Note: every value here is a machine-learned estimate of the named method's result; none was calculated or measured. Some random noise has been added.

Property: defect binding energy (pair and separate parts all uncharged, positive means bound); system: a defect pair in SiGe, ordered as zinc blende (the real alloy is random) with a single In atom replacing Ge next to substitutional Cr on the Si site; surrogate HSE06 value: 0.1 eV.
Checked the surrogate HSE06 incremental interstitial binding energy for W at an interstitial site attached to the As3V complex in silicon (remark: all defects neutral) and got about 2.3 eV.
What does surrogate HSE06 give for the incremental interstitial binding energy of an extra S atom between lattice sites trapped by a vacancy whose nearest neighbours include two Be in Ge (remark: all defects neutral)? 5.06 eV.
Next is B at a site normally held by Si and Hf at a site normally held by Ge side by side in SiGe, ordered as zinc blende (the real alloy is random), where surrogate HSE06 puts the pair binding energy (neutral charge states, negative if unbound) at 0.80 eV.
The association energy (energy released on pairing, with all species neutral) that surrogate HSE06 assigns to the first-neighbour pair formed by a substitutional Hf atom and an interstitial Au atom in Si (Fd-3m) is 2.6 eV.
